Surrogate-model predictions

formula	space group	system	functional	remark	result
monoclinic HfO2	P21/c	Cu_Hf-Fe_i pair	ML-HSE06	shallow levels aren't counted	(-2/-3) level measured from the valence band maximum 4.56 eV
HfZrO4	Pc	nearest-neighbour pair of Mn at a site normally held by Zr and the Sc_Hf substitutional defect, an ordered alloy	ML-predicted HSE06	shallow levels aren't counted	-1/-2 ionization level above the VBM 2.13 eV
alpha-Al2O3	R-3c	complex of carbon in place of one oxygen atom and iron at an aluminum site	surrogate HSE06	shallow levels aren't counted	energy of the +5/+3 transition above the valence band top 1.23 eV
2H-AlN	-	one C atom in place of a host Al atom in the first coordination shell of Zn at a site normally held by Al	estimated HSE06	shallow levels aren't counted	transition level above valence band (+1/0) 0.97 eV
α-quartz SiO2	P3221	substitutional Si on the O site and the Na interstitial on neighbouring sites	ML-predicted HSE06	shallow levels aren't counted	location of ε(+4/+3) above the valence band edge 0.15 eV
wurtzite GaN	-	potassium interstitial beside a carbon atom occupying a nitrogen site	surrogate HSE06	shallow levels aren't counted	(+1/0) level measured from the valence band maximum 0.38 eV
4H-SiC	-	vanadium on the silicon site neighboring a chlorine interstitial defect	ML-HSE06	shallow levels aren't counted	transition level above valence band (+1/0) 1.45 eV
cubic diamond (C)	-	Al on C's site next to Pt on C's site	ML-predicted HSE06	shallow levels aren't counted	thermodynamic 0/-1 level above the valence band 2.9 eV
wurtzite BeO	-	gallium at a beryllium site paired with a Co_i interstitial	surrogate HSE06	shallow levels aren't counted	+2/+1 ionization level above the VBM 5.77 eV
diamond cubic Si	Fd-3m	K at an interstitial site in the first coordination shell of N at an interstitial site	surrogate HSE06	shallow levels aren't counted	thermodynamic charge transition level (+2/+1) from the valence band 0.11 eV
monoclinic ZrO2	-	single Zr vacancy with the Al_Zr substitutional defect as its nearest neighbour	ML-predicted HSE06	shallow levels aren't counted	-3/-5 level relative to the VBM 2.31 eV
cubic BAs	F-43m	Ag on B's site next to Sc on B's site	ML-HSE06	shallow levels aren't counted	+1/0 level relative to the VBM 0.21 eV
hafnon, HfSiO4	-	indium at a silicon site next to an indium atom occupying a silicon site	ML-HSE06	shallow levels aren't counted	ε(-1/-2) referenced to the valence band edge 1.35 eV
SiGe, ordered as zinc blende (the real alloy is random)	-	complex of a H atom at an interstitial site and an extra, interstitial Si atom	ML-predicted HSE06	shallow levels aren't counted	transition level above valence band (0/-1) 0.94 eV
rutile GeO2	-	interstitial Co atom with a single Ta atom replacing Ge as its nearest neighbour	ML-predicted HSE06	shallow levels aren't counted	position of the +3/+2 level above the VBM 1.86 eV
cuprite Cu2O	-	Re atom occupying a Cu site paired with Si on the O site	ML-predicted HSE06	shallow levels aren't counted	energy of the +1/0 transition above the valence band top 1.73 eV